This document contains no calculations or measurements, only machine-learned estimates of what each named method would give. Some random noise has been added.

The binding energy (positive if they attract) (between neutral defects) that estimated HSE06 assigns to the vacancy-Li pair (V<sub>Si</sub>–Li<sub>i</sub>) in zinc-blende Si<sub>0.5</sub>Ge<sub>0.5</sub> (an ordered alloy) is about 1.7 eV.
Method: estimated HSE06; property: E_bind for neutral defects (energy cost of separating the pair); structure: a defect pair of silver at an interstitial site and a fluorine substitutional on tellurium in ZnTe; value: 0.64 eV.
According to estimated HSE06, the complex binding energy for neutral defects (energy cost of separating the pair) for silver at an interstitial site next to ruthenium at an interstitial site (Ag$_{\mathrm{i}}$–Ru$_{\mathrm{i}}$) in corundum (alumina) equals about -0.03 eV.
The estimated HSE06 prediction for the binding energy (positive if they attract) (between neutral defects) of a defect pair of a Cu interstitial defect and a vanadium interstitial defect in zincblende gallium arsenide (F-43m, cubic) is 0.8 eV.
For an extra chlorine atom between lattice sites where a-Sc0.9Hf0.1O1.55 meets Si(100) (remark: an idealized interface; a learned potential made the glass), the interface segregation energy (referenced to the dopant inside the semiconductor, negative if the best interface site attracts it) expected from estimated r²SCAN is about -6.2 eV.
The estimated HSE06 value of the pairing energy (neutral defects, energy released on pairing) for a copper-on-silicon substitution adjacent to an antimony-on-carbon substitution in 4H-SiC (P63mc, hexagonal) is 4.2 eV.
Note that the estimated HSE06 binding energy (neutral defects, > 0 is attractive) for Bi on O's site next to Re on Zr's site in monoclinic ZrO2 (P21/c) is about 1.7 eV.
The estimated r²SCAN segregation energy (minimum dopant energy over interface sites minus its energy within the semiconductor) for an extra platinum atom between lattice sites at an interface site in the Y3Si5 (AlB2 type with ordered vacancies)/Ge(111) stack (remark: an idealized interface) is -4.5 eV.
In the case of an antimony-for-oxygen substitution paired with a strontium-for-germanium substitution in rutile GeO₂ (P4₂/mnm), the pairing energy (> 0 is attractive) for neutral pair from neutral constituents from estimated HSE06 is about 3.0 eV.
The relaxed interfacial work of separation that estimated r²SCAN+rVV10 assigns to the In(101)/rock salt-structured HfN(001) junction incorporating a sheet density of 6.2e14 chlorine atoms per cm² (remark: this method has passed no lab check, and failed one on pairs that react) is 0.81 J m⁻².
